# ML estimates for known or invented materials

Crystal, Symmetry, Case, Method, Remark, Result
Sn7Ir2Sr3, I4/mmm, -, ML-DFT (r2SCAN), -, predicted band gap 0.0 eV
Sb5O7, C2/m, -, "ML-r2SCAN, quasi-harmonic to first order", -, mean linear thermal expansion at 300 K by r2SCAN 15 10⁻⁶/K
Cu2SiGeO6, I222, 300 K, ML-r2SCAN+U, -, isotopically pure lattice thermal conductivity 7 W/(m K)
CaBa2P2, Cmcm, -, ML-r2SCAN+rVV10, -, predicted band gap 1.0 eV
AgCu4Ti (210), F-43m, -, an ML model of the study of adsorption in HSE06+D4 (starting from r2SCAN's structures), -, adsorption energy of H by HSE06+D4 -0.8 eV
Fe0.8Co0.15Zr0.05 glass, -, -, ML-DFT (r2SCAN), a learned potential made the glass; the modulus is about 15% above a fully relaxed glass's, Young's modulus 146 GPa
Ta2Mg9Ca3S10, C2/m, -, ML-DFT (r2SCAN), -, mean electron effective mass 0.7 m_e
Ce2MnAg2SrO8, C2/c, -, ML-hybrid DFT (HSE06), -, electronic permittivity 5.5
BRu7, P-6m2, "ruthenium vacancy hopping, path: the easiest", ML-r2SCAN on a learned potential's paths, -, migration barrier 2.1 eV
ScTi4C2, Cmcm, -, ML-r2SCAN+rVV10, -, bulk modulus 153 GPa
V2ZnK2O7, P42/mnm, -, ML-r2SCAN+rVV10, -, bulk modulus 43 GPa
"amorphous hafnium aluminum oxynitride (Al/(Hf+Al) = 0.37, N/(N+O) = 0.22)", -, -, ML-r2SCAN+rVV10, a learned potential made the glass, density 7.8 g/cm³